Within ML-DFT-r2SCAN, the (211) surface of SrBr2 (space group Pbca) is found to have an ionization energy of 6.9 eV.
glassy yttrium germanium scandium titanium oxynitride (Y0.6Ge0.25Sc0.11Ti0.04O1.001N0.429) was studied in ML-DFT-r2SCAN (remark: a learned potential made the glass), where its predicted gap with tail states equals 2.9 eV.
Cl on O's site in Ba3MgSb2O9 (space group P63/mmc) was studied in ML-r2SCAN with HSE06 band edges (remark: further charges may be stable), where its transition level above valence band (+1/0) equals 4.0 eV.
V2Zn5P2O15 (space group C222) was studied in ML-DFT-r2SCAN, where its hole mass equals 4 m_e.
Within ML-DFT-r2SCAN, v_N⁰ in Li5Mo7N12 (space group C2/m) (in the nitrogen-rich limit) is found to have a formation energy of 1.0 eV.
Sc5Zn4Pt4 (space group I4/m) was studied in ML-DFT-r2SCAN, where its shear modulus equals 29 GPa.
Within ML-DFT-r2SCAN, H_i in Si (silicon) (space group Fd-3m) (remark: further charges may be stable) is found to have a transition level above valence band (+1/0) of 0.7 eV.
a Cr/Ga2AsP (001) Schottky contact was studied in ML-DFT-r2SCAN, where its interface energy equals 1.5 J/m².
Within ML-r2SCAN+rVV10, ZrN (001) (rock salt structure) with an Au (001) overlayer (remark: this method failed a lab check) is found to have a work of separation of 2.5 J/m².
ZrGe3O8 (space group C222) was studied in ML-DFT-r2SCAN, where its bulk modulus equals 175 GPa.
Within an ML model of the study of adsorption in HSE06 (starting from r2SCAN's structures), a (010)-oriented Ge2PdPtC4 surface (space group Pna21) is found to have an adsorption energy of O by HSE06 of 1.3 eV.
Migration of the oxygen vacancy in Zn2Si3O8 (space group P4332) (ion charge: -2, path: the easiest) was studied in ML-r2SCAN on a learned potential's paths, where its migration barrier equals 1.1 eV.
Within ML-DFT-r2SCAN, LiTl2InF6 (space group Fm-3m) is found to have a shear modulus of 22 GPa.
glassy Pb0.31Lu0.28Hf0.28Al0.13Ox was studied in ML-r2SCAN+rVV10 (remark: a learned potential made the glass), where its Young's modulus equals 79 GPa.
Hf solute in Cu at 500 K was studied in ML-DFT-r2SCAN, where its free energy of segregation to grain boundaries equals -0.9 eV.
Within ML-r2SCAN+rVV10, glassy aluminum silicon oxynitride (Al0.65Si0.35O1.391N0.19) (remark: a learned potential made the glass) is found to have a formation energy of -2.8 eV/atom.
Within ML-DFT-r2SCAN, Pb3(TeO4)2 (space group P21/c) is found to have a static dielectric constant of 30.
Within an ML model of a learned potential, glassy Al0.75Mg0.15Si0.1Ox is found to have a density of 2.8 g/cm³.
Within ML-DFT-r2SCAN, Bi3ZnO7 (space group P1) is found to have a predicted band gap of 0.7 eV.
Er on Cd2SeTe(110) was studied in ML-DFT-r2SCAN, where its interface energy equals -2.7 J/m².
amorphous SiO2/HfO2 with an oxide layer of 50% Ga and 50% Ge was studied in ML-DFT-r2SCAN (remark: a learned potential made the glass; this method failed a lab check; the HfO2 is largely crystalline), where its threshold shift equals 0.07 V.
Within ML-r2SCAN with HSE06's shift, glassy Ta0.46Nb0.3La0.24Ox (remark: a learned potential made the glass; this method failed a lab check) is found to have a predicted Tauc gap of 4.5 eV.
Within ML-r2SCAN with HSE06 band edges, Be_Si in Ag2BeSiSe4 (space group I-4) (defect formation energy minimized over growth conditions) (remark: further charges may be stable) is found to have a formation energy with Fermi level in mid gap of 0.5 eV.
a trigonal SiTe2 (0001)/cubic BaSnO3 (100) junction, coincidence cell 2 was studied in ML-r2SCAN+rVV10 (remark: this method failed a lab check), where its work of separation equals 0.5 J/m².